Machine-learning estimates, not calculations

Q: What does ML-r2SCAN+rVV10 give for Fm-3m K2SnCl6(111) on R-3m KSmS2(0001)?
A: The W$_{sep}$ is 0.28 J/m^2.

Task: estimate the ML-r2SCAN+rVV10 result for cubic CdSe(110) on top of cubic CuI(100).
Answer: W$_{sep}$ 0.35 J/m^2

Task: estimate the ML-r2SCAN+rVV10 result for BaMg$_2$As$_2$(0001) on top of WSe$_2$(0001).
Answer: W$_{sep}$ 0.43 J/m^2

Q: What does ML-r2SCAN+rVV10 give for FeAl$_6$(001) on top of BaZnF$_4$(010) (remark: this method failed a lab check: work of separation)?
A: The W$_{sep}$ is 0.6 J/m^2.

Task: estimate the ML-r2SCAN+rVV10 result for Nb-ended NbB$_2$(0001) (aluminium diboride structure) covered by Rh(001) (remark: this method has passed no lab check, and failed one on pairs that react).
Answer: W$_{sep}$ 6.66 J/m^2

Q: What does ML-r2SCAN+rVV10 give for OsO$_2$(110) (rutile structure) covered by Pd(001) (remark: this method has passed no lab check, and failed one on pairs that react)?
A: The W$_{sep}$ is 2.06 J/m^2.

Q: What does ML-r2SCAN+rVV10 give for AlB2-type YSi$_2$(10$\bar{1}$1) on top of LaRhO$_3$(001) (remark: this method failed a lab check: work of separation)?
A: The W$_{sep}$ is 2.79 J/m^2.

Q: What does ML-r2SCAN+rVV10 give for HoHg(111) on top of LuIr$_2$(111)?
A: The W$_{sep}$ is 4.13 J/m^2.

Q: What does ML-r2SCAN+rVV10 give for RbLaS2(0001) (R-3m) covered by As2S3(010) (P2_1/c)?
A: The W$_{sep}$ is 0.26 J/m^2.

Q: What does ML-r2SCAN+rVV10 give for Fm-3m Ir(111) on P63/mcm Hf5Si3(10-10)?
A: The W$_{sep}$ is 5.58 J/m^2.

Q: What does ML-r2SCAN+rVV10 give for Nb$_2$C(201) on top of hexagonal NbN(10$\bar{1}$0)?
A: The W$_{sep}$ is 3.52 J/m^2.

Q: What does ML-r2SCAN+rVV10 give for Pbcn V2C(010) on R-3m TlSbTe2(0001) (remark: this method failed a lab check: work of separation)?
A: The W$_{sep}$ is 1.18 J/m^2.

Task: estimate the ML-r2SCAN+rVV10 result for Im-3m Nb(110) on R-3c Zr3O(10-11).
Answer: W$_{sep}$ 3.34 J/m^2

Q: What does ML-r2SCAN+rVV10 give for TiSb$_2$(101) on top of Sr$_2$PdO$_3$(001) (remark: this method failed a lab check: work of separation)?
A: The W$_{sep}$ is 0.83 J/m^2.

Q: What does ML-r2SCAN+rVV10 give for LiRhO$_2$(0001) on top of RuAs$_2$(001)?
A: The W$_{sep}$ is 1.18 J/m^2.

Q: What does ML-r2SCAN+rVV10 give for HfRu(100) on top of Pd(110)?
A: The W$_{sep}$ is 5.74 J/m^2.

Task: estimate the ML-r2SCAN+rVV10 result for TiSi$_2$(010) [Cmcm] on top of Na(110).
Answer: W$_{sep}$ 1.48 J/m^2

Task: estimate the ML-r2SCAN+rVV10 result for TiSi$_2$(111) [Fddd] on top of V$_5$Si$_3$(100).
Answer: W$_{sep}$ 4.34 J/m^2

Q: What does ML-r2SCAN+rVV10 give for Nb(100) on top of MgTe$_2$(100) (remark: this method failed a lab check: work of separation)?
A: The W$_{sep}$ is 2.74 J/m^2.

Q: What does ML-r2SCAN+rVV10 give for Cmcm TaB(001) on R-3m RbLuSe2(10-14) (remark: this method failed a lab check: work of separation)?
A: The W$_{sep}$ is 1 J/m^2.

Task: estimate the ML-r2SCAN+rVV10 result for Al(100) on top of Ir(111).
Answer: W$_{sep}$ 5.51 J/m^2

Q: What does ML-r2SCAN+rVV10 give for CoSn$_2$(110) on top of HfMo$_2$(111)?
A: The W$_{sep}$ is 4.42 J/m^2.

Task: estimate the ML-r2SCAN+rVV10 result for LiPb(10$\bar{1}$1) on top of LuIr$_2$(100).
Answer: W$_{sep}$ 2.52 J/m^2

Q: What does ML-r2SCAN+rVV10 give for NiB(010) on top of tetragonal YSi$_2$(001)?
A: The W$_{sep}$ is 2.51 J/m^2.

Task: estimate the ML-r2SCAN+rVV10 result for Pm-3m Pd3Sn(111) on Pm-3n Mo3Si(110).
Answer: W$_{sep}$ 3.68 J/m^2

Task: estimate the ML-r2SCAN+rVV10 result for V(100) on top of PdAs$_2$(111).
Answer: W$_{sep}$ 3.84 J/m^2

Q: What does ML-r2SCAN+rVV10 give for hexagonal BN(0001) on top of RbF(100)?
A: The W$_{sep}$ is 0.26 J/m^2.

Task: estimate the ML-r2SCAN+rVV10 result for Cmcm ScSi(010) on P21/c LaTaO4(100) (remark: this method failed a lab check: work of separation).
Answer: W$_{sep}$ 1.73 J/m^2

Task: estimate the ML-r2SCAN+rVV10 result for P21/c MoO2(100) on R3m KBrO3(11-20) (remark: this method failed a lab check: work of separation).
Answer: W$_{sep}$ 1.93 J/m^2

Task: estimate the ML-r2SCAN+rVV10 result for Pm-3m CsAu(110) on Pbcn AlTaO4(001).
Answer: W$_{sep}$ 0.52 J/m^2

Task: estimate the ML-r2SCAN+rVV10 result for Ti$_3$SiC$_2$(0001) on top of NdTe(100).
Answer: W$_{sep}$ 2.14 J/m^2

Task: estimate the ML-r2SCAN+rVV10 result for YGa$_2$(0001) on top of CaAg(010).
Answer: W$_{sep}$ 1.92 J/m^2